Na in Ti at 500 K
functional: ML-r²SCAN
free energy change per solute atom on segregation from the bulk to grain boundaries: -0.28 eV

ScSb(100) (Fm3̄m) contact to Nb₂Se₉(010) (P1̄)
functional: ML-r2SCAN+rVV10 with HSE06 band edges
remark: this method failed a lab check
electron barrier height: 0.62 eV

tetragonal LuTaO₄ (space group I4₁/a, No. 88), Ti substitutional on Ta (Ti(Ta))
functional: ML-HSE06
remark: further charges may be stable
ε(+/0) − E_v: 0.90 eV

tetragonal PtCu₆Zn₂ (space group I4/mmm, No. 139)
functional: ML-r2SCAN, quasi-harmonic to first order
direction-averaged linear expansion coefficient α_L(300 K) computed with the r2SCAN functional: 15.0 ppm/°C

rhombohedral Ni₅O₈ (space group R3̄m, No. 166)
functional: ML-r2SCAN+U and HSE06
ion-clamped dielectric constant: 7.08

triclinic NaInSiS₄ (space group P1̄, No. 2), silicon–indium anti-site defect pair, charge: 0
functional: ML-r²SCAN
antisite pair formation energy (nearby sites): 1.37 eV

trigonal MgMn₇Al₃Ag (space group P3m1, No. 156)
functional: ML-r²SCAN
plasma energy ħω_p: 2.05 eV

triclinic Ga₅SnSb₃S (space group P1, No. 1)
functional: ML-r2SCAN+rVV10
isotope-pure κ_ph at T = 300 K, averaged over directions (BTE, r2SCAN): 9.5 W m⁻¹ K⁻¹